RaCoO2 (Cmcm) by ML-DFT-r2SCAN -> elastic shear modulus 30.8 GPa